Output of a DFT surrogate for materials that may not exist

Within ML-hybrid DFT (HSE06), interstitial phosphorus (P_i) in Al3Mg6LiBaP8 (#62) (remark: further charges may be stable) is found to have a (0/1-) thermodynamic transition level above the valence band edge of 1.08 eV.